Estimated by a model fitted to DFT

| compound | theory | remark | separation work [J/m^2] |
|---|---|---|---|
| rock-salt NbN(100)/Co2AlSi2(11-20) stack | ML-estimated r2SCAN+rVV10 | - | 2.2 |
| BaMoO3(100)/Ni3P(110) stack | ML-estimated r2SCAN+rVV10 | - | 1.9 |
| Cmc21 Sr2Nb2O7(010) on F-43m CdS(110) | ML-estimated r2SCAN+rVV10 | - | 0.8 |
| Tc(0001)/TaSi2(10-10) stack | ML-estimated r2SCAN+rVV10 | - | 4.4 |
| Fm-3m Pt(100) on F-43m CuCl(110) | ML-estimated r2SCAN+rVV10 | this method failed a lab check: work of separation | 1.6 |
| Pnma LaLuO3(100) on P63/mmc MoSe2(0001) | ML-estimated r2SCAN+rVV10 | - | 0.5 |
| MgF2(110)/cubic ZnS(110) stack | ML-estimated r2SCAN+rVV10 | - | 0.3 |
| ZnV2O6(001)/Bi2O2Se(103) stack | ML-estimated r2SCAN+rVV10 | - | 0.7 |
| CoSn(20-21)/Re(10-11) stack | ML-estimated r2SCAN+rVV10 | - | 4.1 |
| R-3m NaTmS2(10-14) on F-43m SiGe(110) | ML-estimated r2SCAN+rVV10 | - | 0.9 |
| P63/mmc Dy(0001) on Cmcm YGe(010) | ML-estimated r2SCAN+rVV10 | - | 2.3 |
| La2BiO2(103)/RbLuSe2(10-14) stack | ML-estimated r2SCAN+rVV10 | this method failed a lab check: work of separation | 1.1 |